Approximate values from a learned model for possibly hypothetical materials (not calculations).

Compound  Symmetry  Theory  Surface energy [J/m²]
Ag2As2Se3S (001)  C2, monoclinic  ML-r²SCAN+rVV10  0.33